Estimated by a model fitted to DFT

When the TaNi3(010)/TiIr3(111) interface is calculated with ML-estimated r2SCAN+rVV10, the W_sep is 5.16 J m⁻².